Machine-learning estimates, not calculations

ML-predicted r2SCAN+rVV10 gives the fcc Pd(111)/cubic LaH2(110) interface a work per unit area to separate the interface into two free surfaces of 3.06 J/m².
ML-predicted r2SCAN+rVV10 predicts that the hexagonal NiSb(10-11)/orthorhombic LaAsTe(001) interface (remark: this method failed a lab check: work of separation) has a work per unit area to separate the interface into two free surfaces of 1.4 J/m².
ML-predicted r2SCAN+rVV10 gives the orthorhombic Ca2Ge(100)/cubic Li3Sb(100) interface a work per unit area to separate the interface into two free surfaces of 1.48 J/m².
ML-predicted r2SCAN+rVV10 predicts that P63/mmc Ru(10-10) on P-3m1 Sb2Te(0001) has a work per unit area to separate the interface into two free surfaces of 2.71 J/m².
ML-predicted r2SCAN+rVV10 predicts that Fm-3m Ir(100) on I41md TaAs(103) has a work per unit area to separate the interface into two free surfaces of 3.84 J/m².
ML-predicted r2SCAN+rVV10 predicts that Cmc21 K2S3(110) on C2/m As2Te3(001) has a work per unit area to separate the interface into two free surfaces of 0.31 J/m².
ML-predicted r2SCAN+rVV10 gives the cubic LaPb3(100)/cubic OsSi(100) interface (remark: this method failed a lab check: work of separation) a work per unit area to separate the interface into two free surfaces of 2.97 J/m².
ML-predicted r2SCAN+rVV10 predicts that the orthorhombic CaAg(001)/monoclinic MoO2(100) interface has a work per unit area to separate the interface into two free surfaces of 1.76 J/m².